Surrogate-model predictions

formula; case; functional; result
baddeleyite-type HfO2; complex of substitutional boron on the hafnium sublattice and a missing hafnium atom; ML-HSE06; binding energy (Fermi level at mid-gap) 0.41 eV
4H-SiC; As_Si-K_C pair; ML-predicted HSE06; pair binding energy at total charge -2 2.1 eV